Rough figures, taken from calculations and perturbed at random.

The interface segregation energy with respect to a bulk-like site in GaAs for the AlAs/GaAs(001) heterojunction with an interfacial H interstitial (1.56×10¹⁴ per cm²) (remark: a nearly equal site gives another shift), according to approximate hybrid DFT (HSE06), is -0.04 eV.
Entry for the Si/Si₀.₇₅Ge₀.₂₅(001) heterostructure with Al replacing an interfacial Ge or Si atom (1.66×10¹⁴ per cm²) (remark: the alloy is an ordered stand-in): approximate DFT (r2SCAN) interface segregation energy with respect to a bulk-like site in Si₀.₇₅Ge₀.₂₅ = about 0.0 eV.
The approximate DFT (r2SCAN) number for the segregation energy from bulk Si of beryllium substituted for germanium or silicon at the interface of Si₀.₇₅Ge₀.₂₅ grown on Si(110) (0.6×10¹⁴ per cm²) (remark: the alloy is an ordered stand-in) is -0.2 eV.
Property: segregation energy from bulk Si; system: indium substituted for germanium or silicon at the interface of Si₀.₇₅Ge₀.₂₅ grown on Si(110) (1.19×10¹⁴ per cm²) (remark: the alloy is an ordered stand-in); approximate hybrid DFT (HSE06) value: -0.1 eV.
We consider bismuth occupying the arsenic site at the boundary between the AlAs layer and the underlying GaAs(001) (1.56×10¹⁴ per cm²), for which the approximate hybrid DFT (HSE06) interface segregation energy with respect to a bulk-like site in GaAs is 0.02 eV.
The table lists the approximate DFT (r2SCAN) segregation energy from bulk Ge for interstitial oxygen at the interface of Si₀.₅Ge₀.₅ grown on (001)-oriented germanium (1.55×10¹⁴ per cm²) (remark: the alloy is an ordered stand-in) as -1.8 eV.
For reference, the approximate DFT (r2SCAN) interface segregation energy with respect to a bulk-like site in Si₀.₇₅Ge₀.₂₅ for the Cl interstitial at the interface between the Si layer and the underlying Si₀.₇₅Ge₀.₂₅(001) (1.66×10¹⁴ per cm²) (remark: the alloy is an ordered stand-in) is about -0.1 eV.
